ML estimates for known or invented materials.

ML-r2SCAN with hybrid band edges run on a-Nd0.8Zr0.2O2 gate dielectric on SiGe3 (remark: a learned potential made the glass; this method failed a lab check; 4f levels left out) finished: band offset CBM(insulator) − CBM(semiconductor) = 2.40 eV
an ML model of the study of a defect (r2SCAN, against HSE06's band edges) run on LaZnPO (space group P4/nmm), interstitial B (remark: further charges may be stable) finished: E_f(defect) at E_F = (E_V + E_C)/2 for the most favorable chemical potentials = 3.29 eV